K3PS3 (space group P-31c), T/K = 300 by ML-r2SCAN+rVV10 -> lattice thermal diffusivity 0.44 mm²/s